Machine-learning estimates, not calculations

compound	space group	case	theory	remark	result
bulk 2H-S2W	No. 194	migration of the Cl interstitial, -1 charge state	ML-predicted r2SCAN meta-GGA	-	migration barrier 1 eV
θ-Al2O3	No. 12	migration of the Fe interstitial, +2 charge state	ML-r2SCAN meta-GGA	-	migration barrier 0.58 eV
diamond-cubic Ge	No. 227	(S_Ge + Zr_Ge) complex	ML-HSE06 hybrid DFT	shallow levels aren't counted	double donor level (2+/1+) above E_v 0.2 eV
β-CSi	-	(N_C + O_Si) complex	ML-predicted HSE06 hybrid DFT	shallow levels aren't counted	double donor level (2+/1+) above E_v 0.31 eV
polar orthorhombic HfO2	No. 29	(La_Hf + Mn_i) complex	surrogate HSE06 hybrid DFT	shallow levels aren't counted	transition level (4+/3+) above E_v 1.1 eV
monoclinic O2Zr	-	(Ti_Zr + K_i) complex	ML-estimated HSE06 hybrid DFT	-	E_bind (energy cost of separating the pair) for neutral pair from neutral constituents 2.15 eV
β-Ga2O3	C2/m	Cu on Ga's site next to Mo on Ga's site	surrogate HSE06 hybrid DFT	-	E_bind (energy cost of separating the pair) for (Cu_Ga–Mo_Ga)[0] from Cu_Ga[1-] + Mo_Ga[1+] 1.06 eV
hexagonal La2O3	No. 164	(C_La + Si_O) complex	ML-estimated HSE06 hybrid DFT	-	E_bind (energy cost of separating the pair) for (C_La–Si_O)[1+] from C_La[1+] + Si_O[0] 3.05 eV
wurtzite OZn	No. 186	(Ca_Zn + Co_i) complex	surrogate HSE06 hybrid DFT	-	E_bind (energy cost of separating the pair) for (Ca_Zn–Co_i)[1+] from Ca_Zn[0] + Co_i[1+] 0.13 eV
zinc-blende InP	No. 216	(Nb_In + V_In) complex	estimated HSE06 hybrid DFT	-	E_bind (energy cost of separating the pair) for neutral pair from neutral constituents 2.02 eV
wurtzite GaN	No. 186	migration of the Fe_Ga–V_Ga pair, -1 charge state	ML-predicted HSE06 hybrid DFT	-	migration barrier 2.65 eV
2H-Se2W	-	(Br_Se + Sr_W) complex	ML-predicted HSE06 hybrid DFT	-	E_bind (energy cost of separating the pair) for (Br_Se–Sr_W)[2-] from Br_Se[1+] + Sr_W[3-] 1.54 eV
periclase (MgO)	-	(Cd_Mg + Mn_i) complex	surrogate HSE06 hybrid DFT	shallow levels aren't counted	triple donor level (3+/2+) above E_v 1.68 eV
AlN	P63mc	Bi migration by the interstitial mechanism, wurtzite, charge -1	ML-r2SCAN meta-GGA	-	migration barrier 1.04 eV
zinc-blende GaAs	F-43m	Zr on Ga's site next to interstitial Cr	ML-predicted HSE06 hybrid DFT	-	E_bind (energy cost of separating the pair) for neutral pair from neutral constituents 0.34 eV
tetragonal rutile O2Sn	-	(W_Sn + O_i) complex	ML-predicted HSE06 hybrid DFT	-	E_bind (energy cost of separating the pair) for E_F at the CBM 1.65 eV
HfZrO4	Pc	Ag on Zr's site next to B on Zr's site, an ordered alloy	ML-predicted HSE06 hybrid DFT	-	E_bind (energy cost of separating the pair) for (Ag_Zr–B_Zr)[1+] from Ag_Zr[0] + B_Zr[1+] 1.42 eV
diamond-cubic C	No. 227	migration of the Be interstitial, +2 charge state	ML-estimated r2SCAN meta-GGA	-	migration barrier 1.3 eV
YOF	R-3m	Zr migration by the interstitial mechanism, rhombohedral, charge +2	estimated HSE06 hybrid DFT	-	migration barrier 1.76 eV
2H-MoS2	P63/mmc	Be on Mo's site next to F on S's site	surrogate HSE06 hybrid DFT	-	E_bind (energy cost of separating the pair) for (Be_Mo–F_S)[1-] from Be_Mo[2-] + F_S[1+] 1.9 eV
zinc-blende GeSi	No. 216	(Ru_Si + O_i) complex, alloy in an ordered configuration	ML-HSE06 hybrid DFT	shallow levels aren't counted	acceptor level (0/1-) above E_v 0.97 eV
GaP	F-43m	Ru migration by the interstitial mechanism, zinc-blende, charge +2	ML-estimated r2SCAN meta-GGA	-	migration barrier 1.28 eV
diamond cubic Si	-	(Pd_Si + N_i) complex	estimated HSE06 hybrid DFT	shallow levels aren't counted	acceptor level (0/1-) above E_v 0.75 eV
Sc2O3	Ia-3	S migration by the vacancy mechanism, bixbyite, on O's site, paired with a vacancy of O, charge +2	surrogate HSE06 hybrid DFT	-	migration barrier 1.9 eV
zinc-blende SZn	No. 216	migration of the Al_Zn–V_Zn pair, -1 charge state	ML-estimated r2SCAN meta-GGA	-	migration barrier 1.63 eV
c-BN	-	(La_B + Lu_B) complex	surrogate HSE06 hybrid DFT	-	E_bind (energy cost of separating the pair) for (La_B–Lu_B)[1+] from La_B[1+] + Lu_B[0] 0.88 eV
bixbyite In2O3	Ia-3	P on O's site next to Zr on In's site	estimated HSE06 hybrid DFT	shallow levels aren't counted	transition level (6+/4+) above E_v 1.18 eV
rhombohedral perovskite AlLaO3	-	(N_O + Y_La) complex	ML-HSE06 hybrid DFT	shallow levels aren't counted	transition level (3+/0) above E_v 1.38 eV
zinc-blende AlAs	No. 216	(V_As + F_i) complex	ML-predicted HSE06 hybrid DFT	shallow levels aren't counted	double acceptor level (1-/2-) above E_v 1.89 eV
alpha-quartz O2Si	No. 154	(Mg_Si + N_i) complex	surrogate HSE06 hybrid DFT	shallow levels aren't counted	double donor level (2+/1+) below E_c 7.22 eV
HfSiO4	I41/amd	Al on Hf's site next to Be on Hf's site	ML-HSE06 hybrid DFT	shallow levels aren't counted	acceptor level (0/1-) above E_v 1.13 eV
tetragonal O4SiZr	No. 141	(Ba_Zr + Ni_i) complex	ML-predicted HSE06 hybrid DFT	shallow levels aren't counted	acceptor level (0/1-) below E_c 3.03 eV